Estimates, from a fitted model

Columns: ML-estimated volume per atom [Å³]; ML-estimated Debye characteristic temperature [K]; ML-estimated formation enthalpy [eV/atom]
Na4Ru2OCl10 = 23.1, 200, -1.40
RbGdBaSe3 = 32.4, 190, -2.07
RuV6O12 = 10.33, 570, -2.34
Eu3PdP3 = 23.7, 247, -1.27
Hg2Sc2K4Se7 = 28.7, 170, -1.31
KEu(MoO4)2 = 15.12, 308, -2.53
H6NNaO7 = 9.72, 340, -0.84
SmB7BrO18 = 13.75, 386, -2.06
LiGdS2 = 20.9, 298, -2.07
Na2SrCoTa2O8 (space group No. 164) = 12.47, 416, -2.72
Au3AlK8O4 = 24.8, 192, -1.14
BaB3H7O9 = 9.55, 356, -1.92
ZnNdRbS3 = 26.4, 230, -1.75
RbCa2CI3N2 = 30.0, 154, -1.23
GeS5Sr3 = 25.0, 277, -1.79
Na6RuS2O11 = 12.29, 409, -1.90
CrTa4Se8 = 20.2, 241, -0.91
Co3H9I3Cl4O4 = 16.63, 212, -0.90
InK3P2S8 = 26.1, 210, -0.95
InCsBP2HO9 = 13.18, 381, -2.37
Ti3Ga2BaO10 = 12.08, 483, -3.00
Lu0.94La0.06H2BrO2 = 12.82, 287, -2.18
Ni3Na2Te4 = 23.2, 177, -0.47
In2AuO3F3 = 13.10, 307, -1.72
LiCr3H6S8O24 = 12.46, 352, -1.46
Ni5Ge2H4O10 = 9.36, 511, -1.39
MgPdBO = 10.90, 453, -1.57
Nd3Cs3P4S16 = 27.1, 208, -1.33
Mn3As4H12Br2O16 = 11.71, 328, -1.32
BaK0.08Tl0.92SbS3 = 28.8, 167, -1.07
BaP2TeO8 = 14.49, 314, -2.42
CaNd2MgO5 = 13.34, 466, -3.49